Surrogate-model predictions

1. 4H-SiC, Y on C's site next to interstitial Cl: estimated HSE06 complex binding energy for total charge +2 1 eV
2. bulk 2H-WS2, Hf atom at an interstitial site in the +2 charge state: ML-estimated r2SCAN kinetic barrier to long-range diffusion 1.56 eV
3. β-Si3N4, Zn on Si's site next to a vacancy of Si: ML-estimated HSE06 binding energy of the neutral pair 1.8 eV
4. rutile TiO2, Br on O's site next to interstitial C: surrogate HSE06 (remark: shallow levels aren't counted) distance of the +3/+2 level below the conduction band 1.09 eV
5. ZrSiO4 (I41/amd), C on Si's site next to interstitial Li: estimated HSE06 pair binding energy (C_Si(0) + Li_i(+1) → C_Si–Li_i(+1)) 0.61 eV
6. α-quartz SiO2 (P3221), 1NN complex of substitutional Ga on the Si site with As substituting for O: ML-predicted HSE06 binding energy (Fermi level at the conduction band's bottom) -0.81 eV
7. wurtzite GaN, interstitial Co beside substitutional Zn on the Ga sublattice: surrogate HSE06 binding energy (attraction positive) for Zn_Ga(0) + Co_i(+2) → Zn_Ga–Co_i(+2) 1.6 eV
8. tetragonal SrTiO3, Mg on Ti's site next to Ta on Sr's site: ML-predicted HSE06 neutral complex dissociation energy 5.38 eV
9. zinc-blende SiGe (F-43m), Sc on Ge's site next to vanadium (V, which isn't a vacancy) on Si's site, an ordered alloy: ML-DFT-HSE06 E<sub>bind</sub> (positive means attraction) for (Sc<sub>Ge</sub>-vanadium<sub>Si</sub>)<sup>-1</sup> from Sc<sub>Ge</sub><sup>-1</sup> + vanadium<sub>Si</sub><sup>0</sup> 0.33 eV
10. bulk 2H-MoS2, Na on Mo's site next to interstitial Cu: estimated HSE06 (remark: shallow levels aren't counted) -1/-2 ionization level above the VBM 0.6 eV
11. InGaAs2, Mn(i) [0], ordered zinc-blende: ML-predicted r2SCAN energy barrier for diffusion (excluding formation) 0.4 eV
12. alpha-Al2O3 (R-3c), Mn atom occupying an Al site paired with Ti substituting for Al: ML-estimated HSE06 (remark: shallow levels aren't counted) thermodynamic charge transition level (+1/0) from the valence band 2.87 eV
13. rutile GeO2, complex of Sb on the Ge site and substitutional Y on the Ge sublattice: ML-predicted HSE06 energy released by the reaction Sb_Ge(+1) + Y_Ge(0) → Sb_Ge–Y_Ge(+1) 0.18 eV
14. monoclinic ZrO2, 1NN complex of interstitial Ni with Hf on the Zr sublattice: ML-predicted HSE06 binding energy (positive if they attract) (Hf_Zr(0) + Ni_i(+3) → Hf_Zr–Ni_i(+3)) -0.02 eV
15. diamond (C), Ga_C-S_C complex: estimated HSE06 stabilization energy of the pair in Ga_C(-1) + S_C(+2) → Ga_C–S_C(+1) 2.71 eV
16. bixbyite In2O3 (Ia-3), Li at an In site paired with W in place of one In atom: ML-estimated HSE06 (remark: shallow levels aren't counted) +2/+1 level, VBM-referenced 0.36 eV